## orthorhombic CrBe<sub>5</sub> (#65), (131) facet
an ML model of the study of adsorption in HSE06 (starting from r²SCAN+rVV10's structures) results
hydrogen adsorption energy calculated with the HSE06 hybrid functional: -0.90 eV

## non-crystalline Ge–Si–Te–Se (28 at.% Ge, 25 at.% Si, 8 at.% Te and 39 at.% Se)
ML-r²SCAN+D3 results
remark: a learned potential made the glass
predicted bandgap energy with band tails omitted: 1.48 eV

## monoclinic RhSm<sub>2</sub>Ge<sub>2</sub> (#12)
ML-DFT-r2SCAN results
intrinsic resistivity at 300 K: 84 μΩ-cm

## Sb(0001)–LaPO<sub>4</sub>(010) interface
ML-r²SCAN+rVV10 with HSE06 band edges results
electron barrier height: 3.91 eV

## monoclinic Ta<sub>2</sub>Ca<sub>2</sub>O<sub>7</sub> (#12), N<sub>O</sub>
ML-DFT-HSE06 results
remark: further charges may be stable
(0/-1) level relative to the valence band maximum: 2.33 eV

## hexagonal V (#191), isolated Ge solute atom
ML-DFT-r2SCAN results
solution enthalpy referenced to the pure solute element: -1.38 eV

## ScNi<sub>2</sub>Ga contact on GaAs(001)
ML-r²SCAN with HSE06 band edges results
remark: this method failed a lab check
electron barrier height: 0.32 eV

## InSe (Pnnm), Se migration by the interstitial mechanism, path: the easiest
ML-HSE06 on a learned potential's paths results
activation barrier for hopping: 0.73 eV

## AlGaP (Al content 31.25%)–InAsP (P content 87.5%) heterointerface, (001) orientation, at the in-plane lattice constant of AlP<sub>0.3125</sub>Sb<sub>0.6875</sub>
ML-HSE06 + SOC results
remark: this method failed a lab check
conduction band offset (InAs<sub>0.125</sub>P<sub>0.875</sub> relative to Al<sub>0.3125</sub>Ga<sub>0.6875</sub>P): -0.07 eV

## cubic PdTa<sub>3</sub> (#223), (221) facet
ML-DFT-r2SCAN results
E<sub>vac</sub> − E<sub>F</sub>: 3.98 eV

## a-B<sub>0.6</sub>Sm<sub>0.4</sub>O<sub>1.5</sub>/4H-SiC interface
ML-r²SCAN with hybrid band edges results
remark: a learned potential made the glass; this method failed a lab check; 4f levels left out
conduction band offset (B<sub>0.6</sub>Sm<sub>0.4</sub>O<sub>1.5</sub> relative to 4H-SiC): 1.60 eV

## MnRu/a-Al<sub>2</sub>O<sub>3</sub>
ML-DFT-r2SCAN results
remark: a learned potential made the glass; this method failed a lab check
EWF: 4.43 eV

## tetragonal Hg<sub>2</sub>Cu<sub>2</sub>O<sub>5</sub> (#84)
ML-r²SCAN+rVV10 results
incompressibility: 109 GPa

## non-crystalline Si-Ta-Al-Mg-O-N (cation ratio Si:Ta:Al:Mg = 79:10:7:4, N/(N+O) = 0.28)
ML-r²SCAN+rVV10 results
remark: a learned potential made the glass
formation energy per atom (E<sub>form</sub>): -2.38 eV atom⁻¹

## bcc Li(110)/hexagonal ZnO(11-20)
ML-r²SCAN+rVV10 results
remark: this method failed a lab check
work of separation: 2.16 J m-2

## crystalline Cr<sub>3</sub>Nb/a-HfO<sub>2</sub>
ML-DFT-r2SCAN results
remark: a learned potential made the glass; this method failed a lab check
EWF: 3.86 eV

## non-crystalline Zn<sub>0.69</sub>Si<sub>0.17</sub>Ga<sub>0.14</sub>O<sub>x</sub>
ML-DFT-r2SCAN results
remark: a learned potential made the glass
low-frequency dielectric constant: 10.6

## monoclinic AlScY<sub>2</sub>O<sub>6</sub> (#12)
ML-DFT-r2SCAN results
direction-averaged coefficient of linear thermal expansion (CLTE) at 300 K: 7.7 10⁻⁶/K

## amorphous Ni65Si24B11
ML-DFT-r2SCAN results
remark: a learned potential made the glass
formation energy per atom (E<sub>form</sub>): -0.33 eV atom⁻¹

## tetragonal Si<sub>3</sub>Ge(210) [diamond structure (310)]/orthorhombic Y<sub>3</sub>TaO<sub>7</sub>(100), coincidence cell 3
ML-r²SCAN+rVV10 with HSE06 band edges results
valence band offset (Si<sub>3</sub>Ge relative to Y<sub>3</sub>TaO<sub>7</sub>): 3.47 eV

## rhombohedral NpBi<sub>3</sub>Na<sub>3</sub>S<sub>8</sub> (#166)
ML-r²SCAN+rVV10 results
E<sub>form</sub>: -1.07 eV atom⁻¹

## Mo(110)–ZnF<sub>2</sub>(110) interface
ML-r²SCAN+rVV10 with HSE06 band edges results
electron barrier height: 1.56 eV

## amorphous Sb22As11Se67
ML-r²SCAN with HSE06's shift results
remark: a learned potential made the glass; this method failed a lab check
predicted band gap energy by the Tauc method: 1.31 eV

## amorphous As21Si16Te63
ML-r²SCAN+D3 results
remark: a learned potential made the glass
predicted bandgap energy with band tails omitted: 1.14 eV